# Properties predicted by machine learning

[ML-r²SCAN+rVV10 with HSE06 band edges] monolayer GeS on CuZn(110) (remark: this method failed a lab check): n-type Schottky barrier height = 1.07 eV
[ML-r²SCAN+rVV10 with HSE06 band edges] PtTe/ML h-BN junction (remark: this method failed a lab check): n-type Schottky barrier height = 3.58 eV
[ML-r²SCAN+rVV10 with HSE06 band edges] TaN(100)/ML ZrSe2 junction (remark: this method failed a lab check): n-type Schottky barrier height = 0.24 eV
[ML-r²SCAN+rVV10 with HSE06 band edges] AuIn2(111)/ML ZrS3 junction (remark: this method failed a lab check): n-type Schottky barrier height = 0.10 eV
[ML-r²SCAN+rVV10 with HSE06 band edges] Pb(111)/ML SnSe2 junction (remark: this method failed a lab check): n-type Schottky barrier height = 0.05 eV
[ML-r²SCAN+rVV10 with HSE06 band edges] monolayer GaS on VSe2 (remark: this method failed a lab check): n-type Schottky barrier height = 1.58 eV
[ML-r²SCAN+rVV10 with HSE06 band edges] Mo(110)/ML MoSSe (S side down) junction (remark: this method failed a lab check): n-type Schottky barrier height = 0.65 eV
[ML-r²SCAN+rVV10 with HSE06 band edges] Os(0001)/ML BiOCl junction (remark: this method failed a lab check): n-type Schottky barrier height = -0.11 eV
[ML-r²SCAN+rVV10 with HSE06 band edges] monolayer PdSe2 on Fe(110) (remark: this method failed a lab check): n-type Schottky barrier height = 1.09 eV
[ML-r²SCAN+rVV10 with HSE06 band edges] NiAl(110)/ML BiOI junction (remark: this method failed a lab check): n-type Schottky barrier height = -0.17 eV
[ML-r²SCAN+rVV10 with HSE06 band edges] monolayer MoS2 on Ti(10-11) (remark: this method failed a lab check): n-type Schottky barrier height = 1.01 eV
[ML-r²SCAN+rVV10 with HSE06 band edges] PdBi2/ML α-In2Se3 (octahedral In down) junction (remark: this method failed a lab check): n-type Schottky barrier height = -0.50 eV
[ML-r²SCAN+rVV10 with HSE06 band edges] Tl(0001)/ML MoS2 junction (remark: this method failed a lab check): n-type Schottky barrier height = 0.22 eV
[ML-r²SCAN+rVV10 with HSE06 band edges] monolayer HfS2 on Ru(10-10) (remark: this method failed a lab check): n-type Schottky barrier height = 0.56 eV
[ML-r²SCAN+rVV10 with HSE06 band edges] Pd(100)/ML Bi2Te3 junction (remark: this method failed a lab check): n-type Schottky barrier height = -0.38 eV
[ML-r²SCAN+rVV10 with HSE06 band edges] WSi2(110)/ML MoS2 junction (remark: this method failed a lab check): n-type Schottky barrier height = 0.50 eV